Compound & Space group & System & Method & Result \\
\hline
tetragonal MnRhSrB$_{2}$ & I$\bar{4}$m2 & - & ML-DFT (r2SCAN) & transverse sound velocity 3.13 km s⁻¹ \\
InGaAs (In content 37.5%)/In$_{0.25}$Al$_{0.5625}$Ga$_{0.1875}$As$_{0.875}$Sb$_{0.125}$ grown on GaP$_{0.25}$Sb$_{0.75}$(001) & - & - & ML-HSE06 + SOC & estimated band gap of In$_{0.25}$Al$_{0.5625}$Ga$_{0.1875}$As$_{0.875}$Sb$_{0.125}$ 1.26 eV \\
trigonal PuScRbCl$_{6}$ & P$\bar{3}$1c & - & ML-r2SCAN+U & cell volume per atom 33.5 Å^3/atom \\
rhombohedral NpMgTl$_{2}$Cl$_{6}$ & R3 & - & ML-r2SCAN+rVV10 shifted to the HSE06 gap & birefringence (λ = 589 nm) 0.0206 \\
Ag2TiGa & Fm-3m & - & ML-DFT (r2SCAN) & spectral reflectance R(λ) at 650 nm 45.5 % \\
Y2Pt2Si & Immm & - & ML-DFT (r2SCAN) & elastic constant C$_{33}$ 183 GPa \\
Mg3WO6 & P21/c & - & ML-r2SCAN shifted to the HSE06 gap & long-wavelength limit of the optical refractive index n$_{∞}$ 2.04 \\
cubic AuNiCoGa & F$\bar{4}$3m & - & ML-DFT (r2SCAN) & root mean square (RMS) electron velocity on the Fermi surface 6.07 ×10⁵ m/s \\
tetragonal Ag$_{11}$Zn$_{3}$Al$_{2}$Sr & I4$_{1}$/amd & - & ML-DFT (r2SCAN) & ρλ product along the least favorable axis 17.5 ×10⁻¹⁶ Ω m² \\
hexagonal AlMnY$_{4}$B$_{2}$ & P$\bar{6}$m2 & - & ML-DFT (r2SCAN) & density 4.36 g/cm3 \\
orthorhombic AgPt$_{2}$Mg$_{5}$ & Pbam & - & ML-DFT (r2SCAN) & interband part of Im ε(ω) at a photon energy of 0.75 eV 67 \\
monoclinic MoCr$_{3}$Dy$_{8}$O$_{24}$ & P2$_{1}$/m & at a temperature of 300 K & ML-DFT (r2SCAN) & κ$_{lat}$ (c axis) 1.30 W m⁻¹ K⁻¹ \\
rhombohedral Bi$_{2}$CrZn$_{4}$HfO$_{12}$ & R3 & - & ML-DFT (r2SCAN) & estimated V(dE_g/dV) 1.38 eV \\
trigonal Bi$_{2}$Ag$_{2}$LiBr$_{9}$ & P321 & - & ML-r2SCAN shifted to the HSE06 gap + SOC & photovoltaic efficiency limit of a 0.5 μm film from direct optical transitions 11.8 % \\
cubic TaCeP$_{2}$S$_{10}$ & Fd$\bar{3}$m & - & ML-r2SCAN+rVV10 & energy of zero-point lattice vibrations 47.4 meV/atom \\
hexagonal Cu$_{3}$FeVTh$_{7}$ & P6$_{3}$mc & - & ML-DFT (r2SCAN) & B/G 2.97 \\
tetragonal Zr$_{3}$Hf$_{2}$Ba$_{5}$N$_{10}$ & P4/nmm & - & ML-DFT (r2SCAN) & energy separation ΔE to the next valence band 0.000 eV \\
monoclinic CuYRaSe$_{3}$ & Cm & - & ML-hybrid DFT (HSE06) & estimated E$_{g}$ (direct) 1.90 eV \\
tetragonal SnHgAg$_{2}$Se$_{4}$ & P$\bar{4}$2m & - & ML-r2SCAN+rVV10 & imaginary part of the relative permittivity at 633 nm 4.1 \\
monoclinic Ti$_{2}$SrMgO$_{6}$ & C2/c & - & ML-DFT (r2SCAN) & highest zone-centre LO frequency 907 cm⁻¹ \\
orthorhombic AuFeS$_{2}$ & Pna2$_{1}$ & - & ML-DFT (r2SCAN) & density 6.32 g/cm3 \\
triclinic Hf$_{15}$CuO$_{32}$ & P1 & - & ML-DFT (r2SCAN) & Frohlich constant for electrons 5.0 \\
film of bcc Na(110) on AlB2-type ThNi$_{2}$(10$\bar{1}$0), coincidence cell 3 & - & - & ML-r2SCAN+rVV10 & contact potential difference Φ(Na) − Φ(ThNi$_{2}$) -1.85 eV \\
hexagonal SnAgHo & P6$_{3}$mc & - & ML-DFT (r2SCAN) & root mean square (RMS) electron velocity on the Fermi surface 5.30 ×10⁵ m/s \\
orthorhombic Bi$_{2}$V$_{2}$Nb$_{2}$BaO$_{15}$ & Cmmm & - & ML-DFT (r2SCAN) & bare conduction-electron plasma energy E$_{p}$ 1.92 eV \\
orthorhombic Co$_{2}$VYSb$_{2}$ & Pmn2$_{1}$ & - & ML-r2SCAN shifted to the HSE06 gap & birefringence (λ = 589 nm) 0.40 \\
TmPdZn & P-62m & - & ML-DFT (r2SCAN) & universal elastic anisotropy index 0.46 \\
orthorhombic AlMgCsF$_{6}$ & Imma & - & ML-DFT (r2SCAN) & longitudinal sound velocity v$_{L}$ 5.62 km s⁻¹ \\
monoclinic Al$_{4}$Y$_{5}$ & C2/m & - & ML-DFT (r2SCAN) & density of electronic states at ε$_{F}$ 0.625 per eV per atom \\
Sr2As2S6 & P21/c & - & ML-DFT (r2SCAN) & estimated rate of change of the minimum vertical gap with the natural logarithm of volume 0.08 eV \\
Zr6In2Ge & C2/m & - & ML-DFT (r2SCAN) & root mean square (RMS) electron velocity on the Fermi surface 2.89 ×10⁵ m/s \\
rhombohedral MnCoO$_{2}$ & R$\bar{3}$m & - & ML-r2SCAN+U shifted to the HSE06 gap & photovoltaic efficiency limit of a 0.5 μm film from direct optical transitions 6.4 % \\